Output of a DFT surrogate for known or invented materials (not calculations)

Formula & Space group & Case & Method & Vacuum work function [eV] \\
\hline
PaRh3B & Pm-3m, cubic & (100) face & ML-DFT-r2SCAN & 3.7 \\